These calculated values have been blurred a little, so none is exact

An interstitial F atom and the Au_Si substitutional defect on neighbouring sites in Si-I was studied in approximate HSE06, where its energy released by the reaction Au_Si(0) + F_i(+1) → Au_Si–F_i(+1) equals 0.8 eV.